Compound & Space group & Method & Remark & Result \\
\hline
La$_{2}$SrSi$_{6}$ & P6/mmm & ML-r²SCAN & - & ρ 4.54 g/cm^3 \\
Pd$_{9}$Ir$_{5}$Nb$_{4}$Ce$_{2}$ & P4/mmm & ML-r²SCAN & probably metallic, and in good metals electrons carry most of the heat & theoretical minimum κ$_{L}$ 0.85 W/m·K \\